1. non-crystalline In$_{0.4}$Zn$_{0.37}$Sn$_{0.23}$O$_{1.43}$: ML-DFT-r2SCAN (remark: a learned potential made the glass) static dielectric constant ε$_0$ 15.2
2. amorphous Ge22Ga14Se64: ML-DFT-r2SCAN (remark: a learned potential made the glass) static dielectric constant ε$_0$ 10.2
3. non-crystalline Si$_{0.51}$Ta$_{0.25}$B$_{0.15}$Al$_{0.09}$O$_{2.005}$: ML-DFT-r2SCAN (remark: a learned potential made the glass) static dielectric constant ε$_0$ 6.09
4. amorphous Hf66Ti26Y8 oxide: ML-DFT-r2SCAN (remark: a learned potential made the glass) static dielectric constant ε$_0$ 21.3
5. amorphous Al95Mo5 at 2.349 g/cm³: ML-DFT-r2SCAN (remark: a learned potential made the glass) static dielectric constant ε$_0$ 16.7
6. non-crystalline ZrHfSiO$_x$N$_y$ (Zr:Hf:Si = 43:36:21, O:N = 61:39): ML-DFT-r2SCAN (remark: a learned potential made the glass) static dielectric constant ε$_0$ 21.5
7. amorphous Te81Bi11Al8 oxide: ML-DFT-r2SCAN (remark: a learned potential made the glass) static dielectric constant ε$_0$ 21.2
8. non-crystalline Si$_{0.19}$Se$_{0.5}$S$_{0.31}$: ML-DFT-r2SCAN (remark: a learned potential made the glass) static dielectric constant ε$_0$ 5.55
9. non-crystalline LaZrAlO$_x$N$_y$ (La:Zr:Al = 44:35:21, O:N = 50:50): ML-DFT-r2SCAN (remark: a learned potential made the glass) static dielectric constant ε$_0$ 24.7
10. non-crystalline Si$_{0.53}$Ti$_{0.36}$Ba$_{0.11}$O$_{1.89}$: ML-DFT-r2SCAN (remark: a learned potential made the glass) static dielectric constant ε$_0$ 9.5
11. amorphous Sb12As3Se85: ML-DFT-r2SCAN (remark: a learned potential made the glass) static dielectric constant ε$_0$ 12.6
12. non-crystalline Ta$_{0.43}$Ti$_{0.36}$W$_{0.21}$O$_{2.425}$: ML-DFT-r2SCAN (remark: a learned potential made the glass) static dielectric constant ε$_0$ 19.6
13. amorphous Fe72Al28 oxynitride with 15% N: ML-DFT-r2SCAN (remark: a learned potential made the glass) static dielectric constant ε$_0$ 13.4
14. amorphous Ta78Zn22 oxide: ML-DFT-r2SCAN (remark: a learned potential made the glass) static dielectric constant ε$_0$ 18.4
15. amorphous Ta47Si30Al23 oxide: ML-DFT-r2SCAN (remark: a learned potential made the glass) static dielectric constant ε$_0$ 9.3
16. non-crystalline Mg$_{0.31}$Te$_{0.41}$Se$_{0.28}$: ML-DFT-r2SCAN (remark: a learned potential made the glass) static dielectric constant ε$_0$ 17.0
17. non-crystalline SiAlO$_x$N$_y$ (Si:Al = 92:8, O:N = 23:77): ML-DFT-r2SCAN (remark: a learned potential made the glass) static dielectric constant ε$_0$ 7.8
18. non-crystalline Zr$_{0.5}$Nb$_{0.32}$Bi$_{0.18}$O$_{2.07}$: ML-DFT-r2SCAN (remark: a learned potential made the glass) static dielectric constant ε$_0$ 24.6
19. amorphous Li54N46 oxide: ML-DFT-r2SCAN (remark: a learned potential made the glass) static dielectric constant ε$_0$ 7.9
20. amorphous La44Nb42Al14 oxide: ML-DFT-r2SCAN (remark: a learned potential made the glass) static dielectric constant ε$_0$ 20.9
21. non-crystalline Ge$_{0.33}$Se$_{0.58}$S$_{0.09}$: ML-DFT-r2SCAN (remark: a learned potential made the glass) static dielectric constant ε$_0$ 8.1
22. non-crystalline Si$_{0.43}$Y$_{0.42}$Al$_{0.15}$O$_{1.715}$: ML-DFT-r2SCAN (remark: a learned potential made the glass) static dielectric constant ε$_0$ 10.2
23. amorphous Si21As4In3Ge72: ML-DFT-r2SCAN (remark: a learned potential made the glass) static dielectric constant ε$_0$ 20.8
24. amorphous N55Al45 at 2.539 g/cm³: ML-DFT-r2SCAN (remark: a learned potential made the glass) static dielectric constant ε$_0$ 8.7
25. amorphous La95Ni5 oxide: ML-DFT-r2SCAN (remark: a learned potential made the glass) static dielectric constant ε$_0$ 26.5
26. non-crystalline Si$_{0.44}$Ti$_{0.27}$B$_{0.18}$Ca$_{0.11}$O$_{1.8}$: ML-DFT-r2SCAN (remark: a learned potential made the glass) static dielectric constant ε$_0$ 7.8
27. non-crystalline 73.8Al2O3·13.1Nb2O5·13.1SiO2: ML-DFT-r2SCAN (remark: a learned potential made the glass) static dielectric constant ε$_0$ 10.0
28. non-crystalline Ti$_{0.56}$Te$_{0.44}$O$_2$: ML-DFT-r2SCAN (remark: a learned potential made the glass) static dielectric constant ε$_0$ 25.3
29. amorphous Hf31Ti26La24Zr19 oxide: ML-DFT-r2SCAN (remark: a learned potential made the glass) static dielectric constant ε$_0$ 23.2
30. non-crystalline Ag$_{0.69}$Ge$_{0.23}$S$_{0.08}$: ML-DFT-r2SCAN (remark: a learned potential made the glass) static dielectric constant ε$_0$ 20.7
31. non-crystalline Hf$_{0.55}$B$_{0.45}$O$_{1.775}$: ML-DFT-r2SCAN (remark: a learned potential made the glass) static dielectric constant ε$_0$ 11.8
32. amorphous Ge13Se50Sr37: ML-DFT-r2SCAN (remark: a learned potential made the glass) static dielectric constant ε$_0$ 14.1